However they are worded, all statements below give machine-learned estimates of the named method's results, not calculations or measurements. Some random noise has been added.

We report the ML-estimated HSE binding energy of the complex for neutral defects (> 0 is attractive) for Au on the Hf site neighboring In on the Si site in hafnon (hafnium silicate) as about 0.4 eV.
Within the ML-estimated HSE approximation, the stepwise interstitial binding energy for an interstitial sulfur atom held at a vacancy decorated with two Bi on adjacent substitutional sites in silicon-I (remark: all defects neutral) takes the value 3.3 eV.
If ML-estimated r²SCAN is used for the platinum interstitial in the interfacial region of Re (hcp)/SiGe (001) (remark: an idealized interface), the resulting interfacial segregation energy is -2.3 eV.
The value we adopt for the ML-estimated HSE E$_{bind}$ for neutral defects (energy cost of separating the pair) of a $\mathrm{W_{i}}$-$\mathrm{Nb_{i}}$ pair in diamond-cubic Ge is 2.09 eV.
Note that the ML-estimated r²SCAN relaxed work of separation for the Ir (111)/ZnTiO₃ (0001) junction incorporating 6.8e14 atoms/cm² of oxygen (remark: not checked against measurements) is 0.26 J/m^2.
ML-estimated HSE E_bind (energy cost of separating the pair) for neutral defects for a Pt interstitial complexed with a Fe substitutional on Y in cubic Y2O3 (Ia-3, no. 206): 2.2 eV.
The value we adopt for the ML-estimated HSE binding energy (positive if they attract) (between neutral defects) of a defect pair of a calcium dopant on a germanium site and an iron dopant on a silicon site (Ca_Ge–Fe_Si) in zinc-blende GeSi (F-43m, no. 216, an ordered alloy) is 1.86 eV.
Within the ML-estimated HSE approximation, the complex binding energy (energy cost of separating the pair) for neutral defects for interstitial Co next to interstitial Ti in 2H-WS2 (P63/mmc) takes the value about 1.0 eV.
Method: ML-estimated r²SCAN; property: solute segregation energy (energy with the dopant at its preferred interface site less that with it in the semiconductor); structure: a single chlorine interstitial at the Si (110) face beneath a layer of Ti₃Cu₄ (remark: an idealized interface); value: -4.54 eV.
Using ML-estimated HSE, we find that the binding energy (positive if they attract) (between neutral defects) for tungsten in an interstitial position adjacent to a substitutional copper impurity at the indium site in zincblende indium phosphide (No. 216) is 2.36 eV.
Modelling Pd on Ge's site next to Sr on Ge's site in zinc-blende SiGe (F-43m, an ordered alloy) with ML-estimated HSE, one finds that the binding energy of the complex (neutral pair from neutral constituents, isolated defects minus complex) is 1.04 eV.
Density functional theory with ML-estimated r2SCAN+rVV10 puts the relaxed work of separation for the Os (0001)-on-tetragonal zirconia-structured ZrO₂ (101) interface carrying phosphorus at an areal density of 13.2 nm^-2 (remark: this method failed a lab check: a work of adhesion's change between two substrates) at 0.5 J/m^2.
